Machine-learning estimates for possibly hypothetical materials.

Ag$_2$HfI$_6$ (Fdd2) / ML-r2SCAN+rVV10 / cohesive energy including spin-orbit coupling: 2.85 eV per atom
Au2InTeS2 (Cc) / ML-r²SCAN / cohesive energy including spin-orbit coupling: 3.11 eV per atom
TaCoFePd (Pmmm) / ML-r²SCAN / cohesive energy including spin-orbit coupling: 5.30 eV per atom
Cr$_2$FeTe$_8$Rh (C2/m) / ML-r2SCAN+rVV10 / cohesive energy including spin-orbit coupling: 3.22 eV per atom
GeIr$_4$Au$_8$ (I4/mmm) / ML-r²SCAN / cohesive energy including spin-orbit coupling: 4.30 eV per atom
FeSn6Rh2 (C2/m) / ML-r²SCAN / cohesive energy including spin-orbit coupling: 3.84 eV per atom
Y$_3$Cd$_6$Ga$_7$Bi$_3$F (P$\bar{6}$m2) / ML-r²SCAN / cohesive energy including spin-orbit coupling: 2.65 eV per atom
Cu$_2$ZnGeSeS$_3$ (Cm) / ML-r²SCAN / cohesive energy including spin-orbit coupling: 3.56 eV per atom